formula, space group, method, universal elastic anisotropy (AU)
Sc-Mn-Pt compound Sc₃MnPt₂, P4/mmm, ML-DFT-r2SCAN, 0.51
SnB3O6, P21/c, ML-DFT-r2SCAN, 2.60
Pd-In-Ga compound Pd₂In₃Ga, P-4m2, ML-DFT-r2SCAN, 0.236
W-Al-Rh compound WAlRh₂, Pmmn, ML-DFT-r2SCAN, 0.34